Surrogate-model predictions for materials that may not exist

compound; symmetry; theory; remark; result
AgAsCs2Mg; No. 63; ML-HSE06 + SOC; -; conduction-band effective mass 0.40 m₀
Ag11SnSr; No. 12; ML-r²SCAN; -; estimated band gap 0.00 eV
Ti3Pd5 on GaN(000-1); -; ML-r2SCAN with HSE06 band edges; this method failed a lab check; n-type barrier height 0.92 eV
a-Sn0.61Si0.31Zn0.08Ox; -; ML-r2SCAN+rVV10; a learned potential made the glass; modulus of elasticity 96 GPa